Machine-learning estimates, not calculations

hexagonal Co (101̄0)/CaSe (100) | surrogate r2SCAN+rVV10 (remark: this method failed a lab check: work of separation) | ideal work of separation (W_sep) 1.6 J/m2
Mg (0001)/SrCu₂O₂ (100) | surrogate r2SCAN+rVV10 (remark: this method failed a lab check: work of separation) | ideal work of separation (W_sep) 1 J/m2
Au (111)/orthorhombic perovskite BaTiO₃ (010) | surrogate r2SCAN+rVV10 (remark: this method failed a lab check: work of separation) | ideal work of separation (W_sep) 0.7 J/m2
RuO₂ (100)/BaNb₄O₆ (001) | surrogate r2SCAN+rVV10 | ideal work of separation (W_sep) 2.1 J/m2